Machine-learning estimates (not first-principles results)

formula & functional & remark & E$_{v}$(NaNbO$_{3}$) - E$_{v}$(PbHf$_{0.5}$Ti$_{0.5}$O$_{3}$) [eV] \\
\hline
NaNbO$_{3}$–PbHf$_{0.5}$Ti$_{0.5}$O$_{3}$ heterointerface on NaTaO$_{3}$(001) & an ML model of a dielectric-dependent hybrid + SOC & this method failed a lab check & -1.25 \\